Machine-learning estimates, not calculations

At the ML-r2SCAN+rVV10 level, cubic HfRu(110)/L21 Co<sub>2</sub>FeAl(110) shows a work of separation of 4.5 J/m².
At the ML-r2SCAN+rVV10 level, paraelectric BaAl<sub>2</sub>O<sub>4</sub>(0001)/rhombohedral NiTiO<sub>3</sub>(0001) shows a work of separation of 3.5 J/m².
According to ML-r2SCAN+rVV10, P63/mmc Ti(10-10) on P3121 Te(10-10) (remark: this method failed a lab check: work of separation) has a work of separation of 3.06 J/m².
According to ML-r2SCAN+rVV10, cubic CoSi(110)/bcc Ra(110) has a work of separation of 2 J/m².